| formula | symmetry | system | functional | remark | result |
|---|---|---|---|---|---|
| ZrMnNb8Al3Pd4 | I4/mmm | - | ML-r2SCAN | - | bulk elastic modulus 164 GPa |
| (021)-oriented ScLa₃Te₆ surface | Pnnm | - | ML-r2SCAN | - | E_surf 0.53 J/m2 |
| C4H3N3O4Zn | Pca21 | (010) surface | ML-r2SCAN | - | valence band maximum below the vacuum level 6.83 eV |
| RaCeBi2O6 | Fmmm | (111) surface | ML-r2SCAN | - | E_ads(H) from r2SCAN -0.72 eV |
| SiGe(001) contacted by Ti₃Pt₅ | - | - | ML-r2SCAN with HSE06 band edges | this method failed a lab check | Schottky barrier Φn 0.70 eV |
| (100)-oriented W₂AgCaO₈ surface | P1̄ | from the bulk band edges | ML-HSE06 | - | valence band maximum below the vacuum level 7.44 eV |
| Ti₃MgSc₄O₁₂ | P3₁ | - | ML-r2SCAN+U | without LO-TO splitting | highest optical phonon frequency at Γ 705 1/cm |
| BaSe3S4 | P3 | interstitial H, in the growth that favours it most | ML-r2SCAN with HSE06 band edges | further charges may be stable | formation energy with the Fermi level at midgap 1.11 eV |
| ZrCa₃Ge₂ | Pmc2₁ | - | ML-r2SCAN | - | formation energy -0.59 eV atom⁻¹ |
| Ga₂S₅ | P4/nnc | - | ML-r2SCAN+rVV10 | - | formation energy -0.44 eV atom⁻¹ |
| Ba2Ge3O8 | P21/c | - | ML-r2SCAN0 | without LO-TO splitting | highest optical phonon frequency at Γ 917 1/cm |
| V₂SnBr₆ | P3̄1c | - | ML-r2SCAN+rVV10 | - | hole effective mass 7.9 m₀ |
| amorphous Si39H43C18 at 2.251 g/cm³ | - | - | ML-r2SCAN+rVV10 | a learned potential made the glass | Young's modulus 111 GPa |
| bilayer AgVCl6 | - | - | ML-r2SCAN+rVV10 | this method failed a lab check | work of separation 0.241 J/m2 |
| Mn9V6SnGe7 | Pm | - | ML-r2SCAN | - | bulk resistivity at room temperature 98 uOhm cm |
| La2Mg5Ta4N12 | P-3m1 | Mg on N's site | ML-r2SCAN with HSE06 band edges | further charges may be stable | (-/0) charge transition level above the VBM 1.70 eV |
| Pnnm FeP2(010) on P63/mmc BN(0001) | - | - | ML-r2SCAN+rVV10 with HSE06 band edges | - | valence-band offset (FeP₂ minus BN) 0.49 eV |
| GaPtSc | Pnma | neutral missing platinum atom, Pt-rich regime | ML-r2SCAN | - | formation enthalpy 3.00 eV |
| rhombohedral RbSmO₂(101̄4) on a hexagonal BN(0001) substrate | - | - | ML-r2SCAN+rVV10 | this method failed a lab check | work of separation 0.35 J/m2 |
| trigonal Sm₂O₂S(011̄1) on a trigonal ZrSe₂(0001) substrate | - | - | ML-r2SCAN+rVV10 | this method failed a lab check | work of separation 0.39 J/m2 |
| (110)-oriented W₅Ta₇ surface | P4/mmm | - | ML-r2SCAN | - | E_vac − EF 4.85 eV |
| Heusler GaPd₂Sc | - | - | ML-r2SCAN, from the Fermi surface | - | mean plasma frequency 6.04 eV |
| CdCu₂Ce₂ | C2/m | - | ML-HSE06 | - | predicted band-gap energy 0.00 eV |
| (012)-oriented Be₂Ir₃Te surface | P2₁/m | - | ML-r2SCAN+rVV10 | - | E_vac − EF 4.73 eV |